formula	space group	method	solar-weighted absorptance of an optically thick sample [%]
ZrZnGaC	P-3m1	ML-r²SCAN	44
Sr₄Pd₃Bi₈	P-4m2	ML-r2SCAN+rVV10	34
La2NiGe4Ir2Pd	I-4m2	ML-r²SCAN	45
MnPtSn₆	P4/mmm	ML-r²SCAN	28
Ta₂Ir₃Zn₂	C2/m	ML-r²SCAN	49
ScZnIn₂	Cmcm	ML-r²SCAN	36
MgSn₂Si	I-4m2	ML-r²SCAN	30
CuAg₃Ga₄	I4/mmm	ML-r²SCAN	18
HfCu2Zn9	I41/amd	ML-r²SCAN	36
UGdC	P3m1	ML-r2SCAN+rVV10	50
SrPd₆Ga₄	P-6m2	ML-r2SCAN+rVV10	39
Sr₄Zn₃In	P4/mmm	ML-r²SCAN	32